Estimated by a model fitted to DFT

| Crystal | Method | Remark | Result |
|---|---|---|---|
| Bi₂Ru₂O₇ (110) with an Au (111) overlayer | ML-predicted r2SCAN+rVV10 | - | interface separation energy 1.33 J/m2 |
| Cmcm TiSi2(010) on Pm-3m SrTiO3(100) | ML-predicted r2SCAN+rVV10 | this method failed a lab check: work of separation | interface separation energy 2.03 J/m2 |
| BeO (101̄0) with a NdTe (100) overlayer | ML-predicted r2SCAN+rVV10 | this method failed a lab check: work of separation | interface separation energy 0.86 J/m2 |
| Cc Ga2Se3(010) on P-4m2 Si3Ge(112) [diamond structure (110)] | ML-predicted r2SCAN+rVV10 | - | interface separation energy 1.7 J/m2 |
| Fm-3m Co2MnGa(100) on P-4m2 AlInP2(001) [zincblende (100)] | ML-predicted r2SCAN+rVV10 | this method failed a lab check: work of separation | interface separation energy 2.31 J/m2 |
| I-42d CuInTe2(001) on I4/mmm Cs2HgO2(001) | ML-predicted r2SCAN+rVV10 | - | interface separation energy 0.37 J/m2 |
| F-43m SiC(110) on P-4m2 InGaSb2(112) [zincblende (110)] | ML-predicted r2SCAN+rVV10 | - | interface separation energy 1.47 J/m2 |
| BaPd (010) with a Nd (0001) overlayer | ML-predicted r2SCAN+rVV10 | - | interface separation energy 1.17 J/m2 |
| MgCl₂ (0001) with a Pt₂Si (101) overlayer | ML-predicted r2SCAN+rVV10 | this method failed a lab check: work of separation | interface separation energy 0.3 J/m2 |
| TaNi₃ (001) with a Cu (100) overlayer | ML-predicted r2SCAN+rVV10 | - | interface separation energy 3.92 J/m2 |
| CuInS₂ (101) with a MgCl₂ (0001) overlayer | ML-predicted r2SCAN+rVV10 | - | interface separation energy 0.16 J/m2 |
| Ca₂SnO₄ (101) with a Mo₃Si (110) overlayer | ML-predicted r2SCAN+rVV10 | this method failed a lab check: work of separation | interface separation energy 2.58 J/m2 |
| ScPdSb (110) with a BP (110) overlayer | ML-predicted r2SCAN+rVV10 | - | interface separation energy 1.88 J/m2 |
| SrTa₂O₆ (100) with a Pd (110) overlayer | ML-predicted r2SCAN+rVV10 | this method failed a lab check: work of separation | interface separation energy 1.23 J/m2 |
| Fm-3m Cu(110) on Fm-3m NaBr(100) | ML-predicted r2SCAN+rVV10 | this method failed a lab check: work of separation | interface separation energy 0.46 J/m2 |
| Bi₂O₂Te (112) with a Cu (100) overlayer | ML-predicted r2SCAN+rVV10 | this method failed a lab check: work of separation | interface separation energy 1.26 J/m2 |
| Fm-3m Ag(100) on Pm-3m LaZn(111) | ML-predicted r2SCAN+rVV10 | - | interface separation energy 2.01 J/m2 |
| NdCd (110) with a Pt₂Si₃ (0001) overlayer | ML-predicted r2SCAN+rVV10 | - | interface separation energy 2.7 J/m2 |
| Pnma MgB4(101) on Pm-3m K3AuO(110) | ML-predicted r2SCAN+rVV10 | - | interface separation energy 1.05 J/m2 |
| Fe (110) on top of La₂SiO₅ (1̄01) | ML-predicted r2SCAN+rVV10 | this method failed a lab check: a work of adhesion's change between two substrates | work of interfacial separation per unit area 1.34 J/m2 |
| Co₂MnGa (110) with a BaAg₅ (0001) overlayer | ML-predicted r2SCAN+rVV10 | - | interface separation energy 2.3 J/m2 |
| F-43m TaRuSb(110) on Pnma MoO3(100) | ML-predicted r2SCAN+rVV10 | - | interface separation energy 2.03 J/m2 |
| P63/mmc TaS2(0001) on Fd-3m YNi2(111) | ML-predicted r2SCAN+rVV10 | - | interface separation energy 2.78 J/m2 |
| ZnAl₂Se₄ (001) with a BaTe₃ (001) overlayer | ML-predicted r2SCAN+rVV10 | - | interface separation energy 0.44 J/m2 |